Machine-learning estimates.

Y₂IrCu₂ in C2/c, monoclinic | ML-r²SCAN | unscreened Drude ħω_p 2.84 eV